Approximate values: calculated results with some random noise added.

Applied to BN on Cu2WS4, approximate r2SCAN+rVV10 with HSE06 band edges gives the conduction-band offset (BN minus Cu2WS4) as about 3.07 eV.
The approximate HSE06 prediction for the ΔE_seg (In0.5Ga0.5As bulk → interface) of Fe in place of Ga or In at the interface of In0.5Ga0.5As on InP(001) (1.43×10¹⁴ per cm²) is about 0.0 eV.
Note that the approximate HSE06 pair binding energy (neutral pair from neutral constituents, energy released on pairing) for Cl on Se's site next to In on Zn's site in zinc-blende ZnSe (F-43m) is 0.9 eV.
We consider migration of the fluorine interstitial in magnesia (Fm-3m, No. 225, rock-salt, q=-1), for which the approximate r2SCAN 3D migration barrier is about 0.89 eV.
In this work, the valence-band offset (AlN minus In0.25Ga0.75N) for AlN/In0.25Ga0.75N on GaN(0001) (remark: this method failed a lab check: barrier for holes) at the approximate HSE06 + SOC level is about -1.03 eV.
The approximate r2SCAN metastable (-/2-) level relative to the valence band maximum for the vacancy–calcium complex (V_Y–Ca_Y) in bixbyite yttrium(III) oxide (remark: the host may rearrange around Ca_Y–v_Y(-1)) is 1.94 eV.
In the case of F in hcp Co at 550 K, the ΔG_seg (bulk → GB) from approximate r2SCAN is -0.5 eV.
What does approximate HSE06 + SOC (Ansatz) give for the ΔE_seg (bulk reference) of the B-doped a-Ti0.33(Si,Ge)0.67/Si0.5Ge0.5 junction (dopant in place of Ge at film site 1, adjacent to 1 Ti and 4 Ge, sample 2)? about 0.12 eV.
Within the approximate r2SCAN approximation, the change in the band-edge discontinuities (Ge side minus Si side) for Ge on (110) Si with Sn substitution for either Ge or Si at the interface (0.8×10¹⁴ per cm²) takes the value 0.0 eV.
If approximate HSE06 is used for N on O's site next to Y on Al's site in α-Al2O3 (R-3c), the resulting pair binding energy (neutral pair from neutral constituents, energy released on pairing) is about -0.22 eV.
